Rough figures, taken from calculations and perturbed at random

[approximate HSE06] 4H-SiC, Ga_Si substitutional defect next to C on the Si sublattice: 0/-1 level relative to the VBM = 0.41 eV
[approximate HSE06] α-Al2O3, Ca_Al-Mg_Al complex: transition level above valence band (0/-1) = 1.43 eV
[approximate HSE06] diamond, P at a site normally held by C adjacent to one Mg atom in place of a host C atom: +1/0 ionization level above the VBM = 2.43 eV
[approximate HSE06] rhombohedral LaAlO3, fluorine atom occupying an oxygen site next to silicon in place of one aluminum atom (remark: at or just beyond a band edge in HSE06): transition level for +2/0 relative to the VBM = 5.66 eV
[approximate HSE06] beta-Si3N4 (P63/m), Si vacancy paired with an extra, interstitial H atom (remark: the host may rearrange around v_Si–H_i(0); the host may rearrange around v_Si–H_i(-1)): transition level for 0/-1 relative to the VBM = 1.68 eV
[approximate HSE06] wurtzite GaN, first-neighbour pair formed by P occupying one N site and C occupying one N site: transition level above valence band (+3/+1) = 0.35 eV
[approximate HSE06] polar orthorhombic HfO2 (Pca21), lanthanum at a hafnium site (remark: the host may rearrange around La_Hf(+1)): +1/0 ionization level above the VBM = 0.74 eV
[approximate HSE06] wurtzite AlN, Ge_Al-V_N pair: 0/-2 level relative to the VBM = 4.92 eV
[approximate HSE06] rock-salt MgO, first-neighbour pair formed by an empty O lattice site and N substituting for O: ε(+2/+1) − E_V = 1.62 eV
[approximate HSE06] α-quartz SiO2, C occupying one Si site in the first coordination shell of an interstitial Na atom (remark: the host may rearrange around C_Si–Na_i(-1); C_Si–Na_i can rearrange into a lower defect): transition level for 0/-1 relative to the VBM = 6.24 eV
[approximate HSE06] zinc-blende InP (F-43m), N occupying one P site and a vacancy on the In sublattice on neighbouring sites (remark: N_P–v_In(+1) can rearrange into a lower defect; the host may rearrange around N_P–v_In(+1); N_P–v_In can rearrange into a lower defect): +1/-2 level, VBM-referenced = 0.84 eV
[approximate HSE06] cubic BN, C on the B sublattice directly beside the N monovacancy (remark: C_B–v_N can rearrange into a lower defect; at or just beyond a band edge in HSE06): transition level above valence band (+3/+2) = -0.05 eV
[approximate HSE06] monoclinic ZrO2, germanium in place of one zirconium atom beside a C_O substitution: transition level for +2/-2 relative to the VBM = 2.77 eV
[approximate HSE06] beta-Ga2O3, nearest-neighbour pair of the Be-on-Ga substitution and the Ga vacancy (remark: Be_Ga–v_Ga(-4) may not be converged; Be_Ga–v_Ga can rearrange into a lower defect): position of the -3/-4 level above the VBM = 2.59 eV
[approximate HSE06] hafnon, HfSiO4, Ti on Hf's site next to a vacancy of O: -1/-2 ionization level above the VBM = 5.78 eV
[approximate HSE06] Hf0.5Zr0.5O2 in hafnia's polar orthorhombic form, with Hf and Zr in alternate (001) planes, La on Hf's site next to La on Zr's site (remark: the host may rearrange around La_Hf–La_Zr(+1)): thermodynamic +1/0 level above the valence band = 0.61 eV
[approximate HSE06] zinc-blende GaP, Mg atom occupying a Ga site paired with a Ga vacancy (remark: Mg_Ga–v_Ga(-1) can rearrange into a lower defect; Mg_Ga–v_Ga can rearrange into a lower defect): ε(-1/-2) referenced to the valence band edge = 1.3 eV
[approximate HSE06] rutile SnO2, substitutional Ga on the Sn sublattice: transition level above valence band (0/-1) = 0.86 eV
[approximate HSE06] diamond cubic Si (Fd-3m), nearest-neighbour pair of a single Zn atom replacing Si and one O atom in an interstitial position: -1/-2 charge-state transition energy above the VBM = 1.16 eV
[approximate HSE06] Si2N2O (Cmc21), vacancy of O next to a vacancy of Si (remark: the host may rearrange around v_O–v_Si(+2); a lower state of v_O–v_Si(+2) may be missing): location of ε(+2/0) above the valence band edge = 2.44 eV
[approximate HSE06] cubic Y2O3 (Ia-3), silicon substituting for yttrium paired with silicon at an yttrium site (remark: the host may rearrange around Si_Y–Si_Y(+4)): thermodynamic +4/+3 level above the valence band = 0.57 eV